Estimates, from a fitted model

Columns: ML-estimated energy of formation [eV/atom]; ML-estimated atomic volume [Å³]; ML-estimated highest phonon frequency [cm⁻¹]; ML-estimated Young's modulus [GPa]; ML-estimated α_L [10⁻⁶/K]
GdP0.34As0.66O4, -2.9 12.81 970 140 6.6
SiCu2O4, -1.8 10.56 955 140 9.2
CsPF6, -3.0 16.95 845 15 34.7
HfI5, -0.9 41.2 208 17 29.1
NS3, 0.27 21.8 958 18 28.4
Mg5Fe3, 0.02 17.31 325 90 17.6
SrLa2O4, -3.5 16.68 549 120 12.6
AgO3 (space group I4/mcm), 0.13 13.23 936 48 20.7
RbCoP2O7, -2.3 13.41 1209 90 12.6
La15CaGe11, -0.9 29.3 197 71 13.2
SMo2, -0.40 15.54 404 170 9.8
Pr2Ti2O7, -3.6 12.41 773 220 10.6
VSe0.1S0.943, -1.1 14.62 394 170 13.1
ZnTeO4, -1.4 11.24 803 190 7.3
HfSe, -1.3 19.07 207 200 9.0
K4OsO5, -1.6 17.19 707 49 24.1
Be3NbBr11, -1.1 29.6 604 15 29.2
LaO, -3.1 17.13 304 170 11.1
HfIr, -1.0 17.24 135 160 8.1
Sr3Ge5, -0.56 25.8 224 69 16.7
Ta3Bi, -0.01 19.10 215 180 7.6
Rb2LiLaCl6, -2.5 29.3 276 25 32.4
HoPdO4, -2.0 11.75 692 190 7.8
Ba5Ca2CrSn2O14, -2.8 15.09 757 150 11.0